# Values estimated by a neural network

1. Tl2ScSbS4 (space group P-1): ML-DFT (r2SCAN) r2SCAN-calculated ε_inf 9.8
2. Ag5O4PSe (space group P4/nmm): ML-hybrid DFT (HSE06) electronic part of the relative permittivity (εel) 5.47